# Predictions of a model fitted to DFT for possibly hypothetical materials

[ML-r²SCAN] tetragonal In₇NdPt₂ (I4/mmm): formation enthalpy = -0.60 eV atom⁻¹